Surrogate-model predictions

formula  symmetry  system  theory  remark  result
h-BN  -  Li_B–P_B pair  estimated hybrid DFT (HSE06)  -  complex binding energy (EF at the CBM, positive = bound) 0.36 eV
diamond-cubic C  Fd-3m, #227  vacancy-mediated La diffusion on the C sublattice, singly positive  ML-predicted DFT (r2SCAN)  -  migration barrier 10.17 eV
wurtzite ZnO  P6_3mc, #186  Ga_O–Re_Zn pair  estimated hybrid DFT (HSE06)  -  complex binding energy (neutral defects, positive = bound) 3.13 eV
quartz (SiO2)  P3_221, #154  K_i–Li_i pair  surrogate hybrid DFT (HSE06)  -  complex binding energy (K_i^1- + Li_i^1+ → (K_i–Li_i)^0, positive = bound) 2.09 eV
zinc-blende AlAs  F-43m, #216  interstitial Te diffusion, net charge 0  surrogate DFT (r2SCAN)  -  migration barrier 1.16 eV
diamond cubic Si  -  Au_Si–Ni_i pair  ML-predicted hybrid DFT (HSE06)  shallow levels aren't counted  trap level Et − Ev (0/1+) 0.2 eV
2H-MoS2  P6_3/mmc, #194  Al_Mo–B_Mo pair  estimated hybrid DFT (HSE06)  shallow levels aren't counted  trap level Et − Ev (2-/1-) 0.49 eV
wurtzite GaN  P63mc  Nb on Ga's site next to interstitial vanadium (V, which isn't a vacancy)  estimated hybrid DFT (HSE06)  shallow levels aren't counted  trap level Et − Ev (3+/4+) 1.01 eV
C-type Sc2O3  -  Mo_Sc–Y_Sc pair  ML-hybrid DFT (HSE06)  -  complex binding energy (neutral defects, positive = bound) 0.16 eV
hexagonal La2O3  P-3m1, #164  C_O–Va_O pair  ML-hybrid DFT (HSE06)  shallow levels aren't counted  trap level Et − Ev (4-/2-) 5.24 eV
AlN  P63mc  As migration by the vacancy mechanism, wurtzite, on N's site, paired with a vacancy of N, charge +3  ML-DFT (r2SCAN)  -  migration barrier 3.21 eV
β-Si3N4  P63/m  Ga on N's site next to P on Si's site  estimated hybrid DFT (HSE06)  -  complex binding energy (neutral defects, positive = bound) 2.94 eV
α-Al2O3  R-3c  Fe on Al's site next to S on O's site  estimated hybrid DFT (HSE06)  -  complex binding energy (Fe_Al^0 + S_O^1+ → (Fe_Al–S_O)^1+, positive = bound) 0.98 eV
garnet Y3Al5O12  Ia-3d, #230  interstitial Ge diffusion, doubly positive  surrogate hybrid DFT (HSE06)  -  migration barrier 1.01 eV
4H-SiC  P6_3mc, #186  Cl_C–K_i pair  ML-predicted hybrid DFT (HSE06)  shallow levels aren't counted  trap depth Ec − Et (3+/4+) 1.97 eV
rock-salt TiN  Fm-3m, #225  vacancy-mediated Nb diffusion on the N sublattice  estimated DFT (r2SCAN)  -  migration barrier 3.86 eV
monoclinic Ga2O3  -  Ge_Ga–Zn_Ga pair  surrogate hybrid DFT (HSE06)  -  complex binding energy (Fermi level at the host's own trapped hole's level, positive = bound) -0.19 eV
bixbyite In2O3  Ia-3  Sn on In's site next to interstitial Co  estimated hybrid DFT (HSE06)  -  complex binding energy (Sn_In^1+ + Co_i^1+ → (Sn_In–Co_i)^2+, positive = bound) -0.43 eV
ZrO2  P21/c  Si migration by the vacancy mechanism, monoclinic, on O's site, paired with a vacancy of O, charge 0  ML-predicted DFT (r2SCAN)  -  migration barrier 2.63 eV
zinc-blende Si0.5Ge0.5  -  Ge_Si–Cr_i pair, alloy in an ordered configuration  ML-estimated hybrid DFT (HSE06)  shallow levels aren't counted  trap level Et − Ev (0/1+) 0.79 eV
orthorhombic YF3  Pnma, #62  interstitial Pd diffusion, net charge 0  surrogate hybrid DFT (HSE06)  -  migration barrier 0.77 eV
zinc-blende ZnTe  -  O_Te–W_Zn pair  estimated hybrid DFT (HSE06)  -  complex binding energy (O_Te^0 + W_Zn^2+ → (O_Te–W_Zn)^2+, positive = bound) 0.33 eV
hexagonal GeO2  -  H_i–N_i pair  surrogate hybrid DFT (HSE06)  -  complex binding energy (H_i^1+ + N_i^2- → (H_i–N_i)^1-, positive = bound) 3.5 eV
m-HfO2  -  Cu_i–F_i pair  surrogate hybrid DFT (HSE06)  -  complex binding energy (Cu_i^1+ + F_i^1- → (Cu_i–F_i)^0, positive = bound) 0.64 eV